formula & theory & energy per unit interface area [J/m^2] \\
\hline
WB on Si(110), with segregated Pd & ML-r²SCAN & 1.14 \\
NbZn3 on c-BN(110) & ML-r²SCAN & 3.73 \\